Learned estimates of DFT results.

When TlAsSe2 (R-3m) (at a temperature of 300 K) is calculated with ML-r2SCAN+rVV10, the median MFP of heat-carrying phonons is 3.02 nm.
We ran ML-r2SCAN+rVV10 on Sr4TeS3 (R-3m) (at 300 K) and found that its median MFP of heat-carrying phonons is 25.9 nm.
We ran ML-r2SCAN+rVV10 on Tl3GaAs4 (P-43m) (at a temperature of 300 K) and found that its median MFP of heat-carrying phonons is 107 nm.
When thorium(III) chloride (C2/m) (at a temperature of 300 K) is calculated with ML-r2SCAN+rVV10, the median MFP of heat-carrying phonons is 27.3 nm.
We ran ML-r2SCAN on SrPdF6 (R-3) (at a temperature of 300 K) and found that its median MFP of heat-carrying phonons is 3.7 nm.
We ran ML-r2SCAN on MgGa2SnAs4 (I-42m) (at a temperature of 300 K) and found that its median MFP of heat-carrying phonons is 212 nm.
We ran ML-r2SCAN+rVV10 on Pt2SnO6 (C2/m) (at a temperature of 300 K) and found that its median MFP of heat-carrying phonons is 115 nm.
We ran ML-r2SCAN on GeSbSe (Pnna) (at 300 K) and found that its median MFP of heat-carrying phonons is 43 nm.
When Ca2ZnP2 (Ibam) (at a temperature of 300 K) is calculated with ML-r2SCAN, the median MFP of heat-carrying phonons is 28.8 nm.
When La4Ag6MnS10 (P-1) (at a temperature of 300 K) is calculated with ML-r2SCAN, the median MFP of heat-carrying phonons is 5.8 nm.
When CaO2 (Cmce) (at 300 K) is calculated with ML-r2SCAN+rVV10, the median MFP of heat-carrying phonons is 12.8 nm.
We ran ML-r2SCAN on LiGaW2O8 (P2/c) (at a temperature of 300 K) and found that its median MFP of heat-carrying phonons is 18.1 nm.